These calculated values have been blurred a little, so none is exact.

Entry for a vacancy of S next to a vacancy of S in zinc-blende ZnS (F-43m): approximate HSE06 hybrid DFT (0/2+) charge transition level below the CBM = 1.40 eV.
For the electron Schottky barrier shift ΔφBn of the As impurity occupying Si site 9 in the amorphous Ti₀.₅₀Si₀.₅₀ contact film on Si (sample 1, neighbouring atoms: 6 Ti and 3 Si), approximate HSE06 with spin–orbit coupling yields about 0.05 eV.
Within approximate r2SCAN meta-GGA, the (4-/2-) charge transition level above the VBM for the vacancy–C complex (Va_O–C_Al) in corundum (Al₂O₃) (remark: C_Al–v_O(-2) can rearrange into a lower defect; C_Al–v_O(-4) can rearrange into a lower defect; C_Al–v_O(-4) may not be converged; C_Al–v_O can rearrange into a lower defect; the host may rearrange around C_Al–v_O(-4)) comes to 6.35 eV.
The approximate PBE0 data give the (0/1+) charge transition level above the VBM for an O self-interstitial (Oᵢ) in low quartz (SiO₂) as about 1.2 eV.
With exchange and correlation described by approximate r2SCAN+rVV10, the ideal work of separation (W_sep) for rutile-structured SiO₂(110) covered by In(101) (remark: this method failed a lab check: a work of adhesion's change between two substrates) is 0.21 J/m^2.
The Eb (energy cost of separating the pair) for neutral pair from neutral constituents for the vacancy–B complex (Va_Si–B_Si) in 4H-SiC (P6₃mc, No. 186) (remark: B_Si–v_Si(0) can rearrange into a lower defect; B_Si–v_Si can rearrange into a lower defect; v_Si can rearrange into a lower defect), according to approximate HSE06 hybrid DFT, is about 1.1 eV.
Q: What is the approximate HSE06 hybrid DFT Eb (energy cost of separating the pair) for Ti_Hf⁰ + Oᵢ¹⁺ ⇌ (Ti_Hf-Oᵢ)¹⁺ for the O–Ti complex (Oᵢ–Ti_Hf) in monoclinic HfO₂? A: 0.3 eV.
Approximate r2SCAN meta-GGA predicts the Eb (energy cost of separating the pair) for Hf_Si⁰ + Hᵢ¹⁻ ⇌ (Hf_Si-Hᵢ)¹⁻ for Hf on Si's site next to interstitial H in alpha-quartz SiO2 (P3221) to be 1.1 eV.
What does approximate PBE0 give for the (5+/6+) charge transition level above the VBM of the N–F complex (N_O–F_O) in A-La₂O₃ (remark: the host may rearrange around F_O–N_O(+6); F_O–N_O(+6) may not be converged; the host may rearrange around F_O–N_O(+5); F_O–N_O(+5) may not be converged)? about 1.45 eV.
Next is Al-vacancy-assisted migration of Al-site Zr in fcc Al (Fm-3m, No. 225), where approximate r2SCAN meta-GGA puts the Eb(sol–vac) (attraction positive) at 0.22 eV.
Q: What is the approximate HSE06 hybrid DFT Eb (energy cost of separating the pair) for neutral pair from neutral constituents for the Sn–Se complex (Sn_Ga–Se_As) in ZB GaAs? A: about 0.0 eV.
In this work, the Eb (energy cost of separating the pair) for neutral pair from neutral constituents for the Li–Ba complex (Liᵢ–Ba_Hf) in monoclinic HfO₂ (remark: the host may rearrange around Ba_Hf(0)) at the approximate HSE06 hybrid DFT level is 4.44 eV.
In this work, the interface segregation energy with respect to a bulk-like site in GaAs for Sb incorporated on the As sublattice at the AlAs-on-GaAs(001) interface (1.56·10¹⁴ at./cm²) at the approximate r2SCAN meta-GGA level is about 0.02 eV.
